SrVSbO6 (P1); ML-r2SCAN+U; phonon free energy F$_{ph}$(298 K): 42 meV atom⁻¹